Machine-learning estimates, not calculations

V₂O₅ (001)/Au (111) interface by estimated r2SCAN+rVV10 (remark: this method failed a lab check: a work of adhesion's change between two substrates) -> work of separation 0.5 J/m²